# Learned estimates of DFT results for materials that may not exist (not first-principles results)

1. YAg₃Si₂O₇(101̄1) (space group P6₃/m), from the bulk band edges: ML-DFT-r2SCAN ionization potential 5.7 eV
2. Rb₂AuH₃(1 1 1̄) (space group C2/c), from the bulk band edges: ML-DFT-HSE06 ionization potential 3.6 eV
3. BaB2PdO5 (space group P-3m1), (0001) surface, from the bulk band edges: ML-DFT-r2SCAN ionization potential 3.6 eV
4. BaLa2CoO5 (space group I4/mcm), (102) surface, from the bulk band edges: ML-DFT-r2SCAN ionization potential 3.6 eV
5. RuAl₃(1 0 0) (space group P4₂/mnm), from the bulk band edges: ML-DFT-HSE06 ionization potential 4.4 eV
6. zinc sulfide(1 0 0) (space group F4̄3m), from the bulk band edges: ML-DFT-HSE06 ionization potential 6.2 eV
7. RaCa₇W₇MoO₃₂(1̄ 1 1) (space group P1), from the bulk band edges: ML-DFT-HSE06 ionization potential 8.3 eV
8. Ba₂GdF₇(1 1 0) (space group P2₁/c), from the bulk band edges: ML-DFT-HSE06 ionization potential 8.9 eV
9. CaSnTeO₆(0001) (space group P3̄1c), from the bulk band edges: ML-DFT-HSE06 ionization potential 6.6 eV
10. Ge₂Au₂Cl₉F(2 1 1) (space group I4̄2d), from the bulk band edges: ML-DFT-HSE06 ionization potential 7.9 eV
11. orthorhombic dicalcium stannide(1 0 1), from the bulk band edges: ML-DFT-HSE06 ionization potential 3.3 eV
12. clinopyroxene CaCoGe₂O₆(1 1 0), from the bulk band edges: ML-DFT-HSE06 ionization potential 7.2 eV